compound, symmetry, case, functional, remark, result
Zr₃N₄, I4̄3d, "neutral N-site vacancy, nitrogen-rich environment", ML-r2SCAN, -, formation energy 2.76 eV
La₄SbAs₂, Cmcm, -, ML-r2SCAN+rVV10, -, formation energy -1.48 eV per atom
Rb₂PdSb₁₆, P4̄b2, temperature: 300, ML-r2SCAN+rVV10, -, mean lattice thermal conductivity with one isotope of each element at 300 K by the Boltzmann equation in r2SCAN 0.42 W/(m K)
Ni4CuSi, C2/m, (31-1) surface, ML-r2SCAN, -, surface energy 1.93 J/m²
Al₂TiO₅, Cc, H interstitial defect, "an ML model of the study of a defect (r2SCAN, against HSE06's band edges)", further charges may be stable, "defect's formation energy in mid-gap, under the growth that favours it 0.25 eV"
Sc₃MgAl₁₂, P4/mmm, -, ML-r2SCAN, -, estimated band gap 0.00 eV
Rb₃NpF₇(112), Cm, -, ML-r2SCAN, -, ionization potential 4.66 eV
YCuMg14O16, P4/mmm, "Y migration by the vacancy mechanism, charge: 1, path: the easiest", ML-HSE06 on a learned potential's paths, -, migration barrier 1.94 eV
2L-Ta₃IrS₈, -, -, ML-r2SCAN+rVV10, this method failed a lab check, work of separation 0.343 J/m²
trigonal BaMg₂As₂(0001)/tetragonal BaSe₃(100) heterojunction, -, -, ML-r2SCAN+rVV10 with HSE06 band edges, -, valence offset (film less substrate) 0.77 eV
CdSeTe (Te fraction 0.875)/Hg₀.₂₅Cd₀.₇₅S₀.₀₆₂₅Te₀.₉₃₇₅ interface on InSb(110), -, -, ML-HSE06+SOC, this method failed a lab check, hole barrier from the first layer into the second -0.16 eV
rhombohedral BaB₂O₄(112̄0) on tetragonal CuAlTe₂(001), -, -, ML-r2SCAN+rVV10, this method failed a lab check, work of separation 0.55 J/m²